monoclinic Zr7SiO16 (P21, #4), oxygen self-interstitial (O(i)); ML-HSE06 (remark: further charges may be stable); transition level ε(0/+1) measured from the VBM: 1.1 eV
hexagonal Ba3SbP (P63/mmc, #194), antimony vacancy (VSb); ML-HSE06 (remark: further charges may be stable); transition level ε(0/+1) measured from the VBM: 1.2 eV
La2ZnPtO6 (P21/c), Er on Zn's site; ML-HSE06 (remark: further charges may be stable; 4f levels left out); transition level ε(0/+1) measured from the VBM: 2.6 eV
tetragonal Pb2AcPaS6 (P-4, #81), actinium self-interstitial (Ac(i)); ML-r2SCAN+rVV10 with HSE06 band edges (remark: further charges may be stable); transition level ε(0/+1) measured from the VBM: 2.0 eV
tetragonal YAgTe2 (P-421m, #113), zirconium atom occupying an yttrium lattice site (ZrY); ML-HSE06 (remark: further charges may be stable); transition level ε(0/+1) measured from the VBM: 0.7 eV
hexagonal MgS (P63mc, #186), magnesium self-interstitial (Mg(i)); ML-r2SCAN with HSE06 band edges (remark: further charges may be stable); transition level ε(0/+1) measured from the VBM: 4.0 eV
monoclinic Ca2P2S6 (C2/m, #12), sulfur vacancy (VS); ML-HSE06 (remark: further charges may be stable); transition level ε(0/+1) measured from the VBM: 0.6 eV
tetragonal Ag4SiP8 (I41/a, #88), phosphorus vacancy (VP); ML-DD-RSH-CAM (remark: further charges may be stable); transition level ε(0/+1) measured from the VBM: 0.7 eV
In2Se3 (Cc), O on Se's site; ML-r2SCAN+rVV10 with HSE06 band edges (remark: further charges may be stable); transition level ε(0/+1) measured from the VBM: 0.0 eV
hexagonal Ge (P63/mmc, #194), lithium interstitial defect (Li(i)); ML-r2SCAN with HSE06 band edges (remark: further charges may be stable); transition level ε(0/+1) measured from the VBM: 0.5 eV
trigonal CaCu2S2 (P-3m1, #164), chlorine atom occupying a sulfur lattice site (ClS); ML-HSE06 (remark: further charges may be stable); transition level ε(0/+1) measured from the VBM: 2.4 eV
rhombohedral Ga2O3 (R-3m, #166), zirconium atom occupying a gallium lattice site (ZrGa); ML-DD-RSH-CAM (remark: further charges may be stable); transition level ε(0/+1) measured from the VBM: 5.3 eV